compound; symmetry; case; theory; remark; result
Bi3AsS3(100); P21/m; from the bulk band edges; ML-HSE06 hybrid DFT; -; ionization energy 5.1 eV
film of silicon ditelluride (01-11) [P-3m1] on KDyS2(10-11) [R-3m]; -; -; ML-r²SCAN+rVV10; this method failed a lab check; work of separation 0.3 J/m²
Tl10O3Br4; I4/mmm; -; ML-r2SCAN meta-GGA; -; hole mass 0.6 m_e
Ga0.4375In0.5625As/Al0.8125In0.1875As grown on InP(001); -; -; ML-HSE06 + SOC; this method failed a lab check; hole barrier from the first layer into the second 0.3 eV
Sc5TiIr6; I4/mmm; -; ML-r2SCAN meta-GGA; -; formation energy -1.1 eV per atom
Y3DyO6; Ia-3; -; ML-r2SCAN meta-GGA; -; static dielectric constant 13
Ti6In9Pb5N10; P2/m; -; ML-r2SCAN meta-GGA; -; formation energy -0.8 eV per atom
P4/mmm TaRu(101) on Fm-3m SrSe(100); -; -; ML-r²SCAN+rVV10; this method failed a lab check; work of separation 1.2 J/m²
HfO2 (hafnium oxide); P21/c; H interstitial defect (H(i)); an ML model of the study of a defect (r²SCAN, against HSE06's band edges, with one trapped carrier's self-interaction removed); further charges may be stable; defect's formation energy in mid-gap, under the growth that favours it 1.1 eV
Tl2ScSbSe4; R-3m; -; ML-r²SCAN+rVV10; -; hole mass 0.32 m_e
ordered Te4.5Se4.5As8; C2/m; -; ML-r²SCAN+rVV10; -; shear modulus 18 GPa
NbB (niobium monoboride); I41/amd; (118) face; ML-BEEF-vdW, on RPBE's structures; -; adsorption energy of CO by BEEF-vdW -1.8 eV
NaLuGe2O6(11-1); C2/c; -; ML-r²SCAN+rVV10; -; ionization energy 6.4 eV
Al5RhZn6; Cmmm; -; ML-r2SCAN meta-GGA; -; plasma frequency 5.9 eV
C14H8F6N2; P21/c; -; ML-r2SCAN meta-GGA; -; mean lattice thermal conductivity with one isotope of each element at 300 K by the Boltzmann equation in r2SCAN 1.5 W/(m K)
Sr3Y4Ga4Ni3Pd15; Pmmm; (120) surface; ML-r2SCAN meta-GGA; -; adsorption energy of NH3 by r2SCAN -1.0 eV